# Properties predicted by machine learning for possibly hypothetical materials (not first-principles results)

crystal; symmetry; system; functional; lattice heat conductivity [W/m·K]
SNb2O6; #12; T = 300 K; ML-r²SCAN+U; 4
Cu2ScGaO4; #164; T = 300 K; ML-r2SCAN; 17